Approximate values from a learned model for materials that may not exist (not first-principles results)

ML-r2SCAN meta-GGA run on TaFeAs (F-43m), temperature: 300 finished: mean lattice thermal conductivity with one isotope of each element at 300 K by the Boltzmann equation in r2SCAN = 33 W/(m K)
ML-r2SCAN meta-GGA run on AsIn3S2 (Pmn21) finished: mean lattice thermal conductivity with one isotope of each element at 300 K by the Boltzmann equation in r2SCAN = 1.95 W/(m K)
ML-r²SCAN+U run on Al2Ni3O6 (Pnnm), T = 300 K finished: isotopically pure lattice thermal conductivity = 14.9 W/(m K)
ML-r²SCAN+U run on MgMnO2 (R-3m), at 300 K finished: isotopically pure lattice thermal conductivity = 13.6 W/(m K)
ML-r2SCAN meta-GGA run on CaSi2S5 (C2/m), at 300 K finished: isotopically pure lattice thermal conductivity = 1.52 W/(m K)
ML-r2SCAN meta-GGA run on Ba2CuSi2O7 (P-421m), temperature: 300 finished: mean lattice thermal conductivity with one isotope of each element at 300 K by the Boltzmann equation in r2SCAN = 1.80 W/(m K)
ML-r2SCAN meta-GGA run on Lu2O7Zr2 (C2/m), T = 300 K finished: isotopically pure lattice thermal conductivity = 4.6 W/(m K)
ML-r2SCAN meta-GGA run on CsGeInO4 (P4212), T = 300 K finished: isotopically pure lattice thermal conductivity = 1.37 W/(m K)
ML-r2SCAN meta-GGA run on AgLaTe2 (I-42d), temperature: 300 finished: mean lattice thermal conductivity with one isotope of each element at 300 K by the Boltzmann equation in r2SCAN = 0.50 W/(m K)
ML-r²SCAN+rVV10 run on Al2Mg3SeSnTe3 (I-42d), T = 300 K finished: isotopically pure lattice thermal conductivity = 9.3 W/(m K)
ML-r²SCAN+rVV10 run on AsNaTe2 (I41md), T = 300 K finished: isotopically pure lattice thermal conductivity = 0.82 W/(m K)
ML-r2SCAN meta-GGA run on MgMnHfO4 (Imma), at 300 K finished: isotopically pure lattice thermal conductivity = 10.8 W/(m K)